Rough figures, taken from calculations and perturbed at random

compound	space group	system	method	result
wurtzite gallium(III) nitride	P6₃mc, No. 186	C–vacancy defect pair (C_N–V_N)	approximate HSE06 hybrid DFT	Eb (positive = bound) for neutral pair from neutral constituents 2.85 eV
HfO2	Pca21	F on O's site next to a vacancy of O	approximate HSE06 hybrid DFT	(3+/2+) charge transition level above the VBM 3.63 eV